ML-HSE06 on a learned potential's paths gives Ag migration by the vacancy mechanism in AgScMo2O8 (I-4m2) (charge: 1, path: the easiest) a migration barrier of 1.35 eV.

ML-r²SCAN on a learned potential's paths gives Mg vacancy (v_Mg) diffusion in ordered Cd₀.₂Mg₀.₈Se (#160) (ion charge: 2, path: the easiest) a migration barrier of 0.89 eV.

ML-r²SCAN on a learned potential's paths gives Ni vacancy (v_Ni) diffusion in CoNi₇ (#225) (path: the easiest) a migration barrier of 1.22 eV.

ML-r²SCAN on a learned potential's paths predicts that O vacancy (v_O) diffusion in NiRhO₃ (#148) (path: the easiest) has a migration barrier of 1.44 eV.

ML-r²SCAN on a learned potential's paths gives Ba vacancy (v_Ba) diffusion in Ba₂Al₂O₅ (#46) (ion charge: 2, path: the easiest) a migration barrier of 1.65 eV.

ML-r²SCAN+rVV10 on a learned potential's paths gives Cdᵢ diffusion in Cd₂Zn₅I₁₂ (#11) (ion charge: 1, path: the easiest) a migration barrier of 0.58 eV.

ML-HSE06 on a learned potential's paths gives Ca migration by the vacancy mechanism in Ca2Y2O5 (Pnma) (charge: 2, path: the easiest) a migration barrier of 1.09 eV.

ML-HSE06 on a learned potential's paths gives Nᵢ diffusion in ScZn₃GeN₄ (#193) (path: the easiest) a migration barrier of 1.52 eV.

ML-HSE06 on a learned potential's paths gives B vacancy (v_B) diffusion in AgCuB₂Se₄ (#82) (ion charge: 2, path: the easiest) a migration barrier of 1.21 eV.

ML-r²SCAN on a learned potential's paths gives Sc migration by the vacancy mechanism in Ca3Sc3TiAg8Sn (C2/m) (path: the easiest) a migration barrier of 1.00 eV.

ML-HSE06 on a learned potential's paths predicts that Mg vacancy (v_Mg) diffusion in MgSnAs₂ (#122) (ion charge: 2, path: the easiest) has a migration barrier of 1.02 eV.

ML-HSE06 on a learned potential's paths gives Hgᵢ diffusion in HgEu₂O₆ (#2) (ion charge: 2, path: the easiest) a migration barrier of 0.35 eV.

ML-r²SCAN on a learned potential's paths predicts that Br vacancy (v_Br) diffusion in Ba(BrO₃)₂ (#43) (ion charge: 3, path: the easiest) has a migration barrier of 0.98 eV.

ML-HSE06 on a learned potential's paths predicts that O vacancy (v_O) diffusion in NdTaO₄ (#14) (ion charge: -2, path: the easiest) has a migration barrier of 0.52 eV.

ML-r²SCAN+rVV10 on a learned potential's paths gives Se migration by the vacancy mechanism in PdSe2 (P-3m1) (path: the easiest) a migration barrier of 1.12 eV.

ML-r²SCAN on a learned potential's paths predicts that N vacancy (v_N) diffusion in ScN (#225) (ion charge: -3, path: the easiest) has a migration barrier of 3.49 eV.